Estimated by a model fitted to DFT

* tetragonal Co2B(101)/orthorhombic Sc2Te3(001): ML-predicted r2SCAN+rVV10 (remark: this method failed a lab check: work of separation) work of separation (WoS) 1.4 J/m^2
* trigonal Ta2C(01-11)/cubic LaS(100): ML-predicted r2SCAN+rVV10 work of separation (WoS) 1.7 J/m^2
* β-WP2(010)/hexagonal TiB2(0001): ML-predicted r2SCAN+rVV10 work of separation (WoS) 4.1 J/m^2
* Fm-3m YP(100) on Fm-3m ScSb(100): ML-predicted r2SCAN+rVV10 work of separation (WoS) 1.6 J/m^2
* orthorhombic Sr2Nb2O7(010)/α-BiTaO4(010): ML-predicted r2SCAN+rVV10 work of separation (WoS) 0.7 J/m^2
* hexagonal Hf5Ge3(10-10)/tetragonal FePt(001): ML-predicted r2SCAN+rVV10 work of separation (WoS) 4.8 J/m^2
* Pm-3m LaZn(110) on Fm-3m CdF2(110): ML-predicted r2SCAN+rVV10 (remark: this method failed a lab check: work of separation) work of separation (WoS) 2.3 J/m^2
* orthorhombic Sc2S3(001)/rock-salt NaI(110): ML-predicted r2SCAN+rVV10 work of separation (WoS) 0.5 J/m^2
* K(110)/GeO2(110) (rutile type) stack: ML-predicted r2SCAN+rVV10 (remark: this method failed a lab check: a work of adhesion's change between two substrates) interfacial cleavage energy 1.2 J/m^2
* cubic PtSn2(111)/hexagonal LaBr3(10-10): ML-predicted r2SCAN+rVV10 (remark: this method failed a lab check: work of separation) work of separation (WoS) 0.4 J/m^2
* hexagonal Ru(0001)/hexagonal CaP(10-10): ML-predicted r2SCAN+rVV10 (remark: this method failed a lab check: work of separation) work of separation (WoS) 2.8 J/m^2
* cubic ScSe(100)/monoclinic Ga2S3(010): ML-predicted r2SCAN+rVV10 (remark: this method failed a lab check: work of separation) work of separation (WoS) 0.8 J/m^2
* hexagonal Zn(0001)/cubic TbHg(100): ML-predicted r2SCAN+rVV10 work of separation (WoS) 2.1 J/m^2
* cubic Sc4C3(100)/cubic Y2Ti2O7(100): ML-predicted r2SCAN+rVV10 work of separation (WoS) 2.6 J/m^2
* AgMg(110)/antifluorite-type Li2O(110) stack: ML-predicted r2SCAN+rVV10 (remark: this method failed a lab check: a work of adhesion's change between two substrates) interfacial cleavage energy 1.2 J/m^2
* Im-3m Nb(110) on P4/mmm TiAlN2(001) [rock salt (100)]: ML-predicted r2SCAN+rVV10 work of separation (WoS) 3.2 J/m^2